Estimated by a model fitted to DFT

When a Sn(110)/GaF3(0001) stack is calculated with estimated r²SCAN+rVV10 (remark: this method failed a lab check: work of separation), the work of separation is 1.21 J/m².
We ran estimated r²SCAN+rVV10 on Fm-3m VH2(111) on Pna21 CdP2(110) (remark: this method failed a lab check: work of separation) and found that its work of separation is 0.77 J/m².
We ran estimated r²SCAN+rVV10 on a Co2Al9(001)/SrBi2O4(100) stack (remark: this method failed a lab check: work of separation) and found that its work of separation is 0.62 J/m².
When a PdGa(100)/NbAs(103) stack is calculated with estimated r²SCAN+rVV10, the work of separation is 1.7 J/m².